crystal  theory  remark  electron barrier [eV]
PdHg(101) on a Lu2O3(100) substrate  ML-r²SCAN+rVV10 with HSE06 band edges  this method failed a lab check  2.91
CoAl(110) on a Li3As(10-10) substrate  ML-r²SCAN+rVV10 with HSE06 band edges  this method failed a lab check  -0.02
PtTe(0001) on an Ag3PS4(100) substrate  ML-r²SCAN+rVV10 with HSE06 band edges  this method failed a lab check  1.41
CuS2(110) on a ZnGa2O4(110) substrate  ML-r²SCAN+rVV10 with HSE06 band edges  this method failed a lab check  1.43
LaCu2(10-11) on a BaSrTi2O6(100) [perovskite (110)] substrate  ML-r²SCAN+rVV10 with HSE06 band edges  this method failed a lab check  0.05
hexagonal YSi2(10-10) on a rhombohedral Al2O3(01-12) substrate  ML-r²SCAN+rVV10 with HSE06 band edges  this method failed a lab check  3.59
Ag3Sn(100) on a Sb2S3(100) substrate, lattice match 2  ML-r²SCAN+rVV10 with HSE06 band edges  this method failed a lab check  0.38
NiSi(011) on a BaCu2S2(101) substrate  ML-r²SCAN+rVV10 with HSE06 band edges  this method failed a lab check  1.06